Machine-learning estimates, not calculations

At the ML-estimated r2SCAN+rVV10 level, I4/mmm Mn2Au(001) on P213 OsSi(100) (remark: this method failed a lab check: work of separation) shows a work of separation W_sep of 4.2 J/m^2.
At the ML-estimated r2SCAN+rVV10 level, SrPd₂(111) grown on Nb₅Te₄(110) shows a work of separation W_sep of 1.3 J/m^2.
At the ML-estimated r2SCAN+rVV10 level, P42/m La2Pd2O5(110) on F-43m AlP(110) shows a work of separation W_sep of 1.3 J/m^2.
At the ML-estimated r2SCAN+rVV10 level, Cu₃Au(110) grown on CaGeN₂(001) (remark: this method failed a lab check: work of separation) shows a work of separation W_sep of 2 J/m^2.